Ca2Si2AsP3 (C2) | ML-HSE06 hybrid DFT | high-frequency dielectric constant 8.3
YSbO3 (Pnma) | ML-r2SCAN and r2SCAN+rVV10 | high-frequency dielectric constant 4.94
LiInGaAsS2 (Imm2) | ML-r2SCAN and r2SCAN+rVV10 | high-frequency dielectric constant 6.63
Tl2Ti2O5 (C2/m) | ML-r2SCAN meta-GGA | high-frequency dielectric constant ε∞ (r2SCAN) 5.34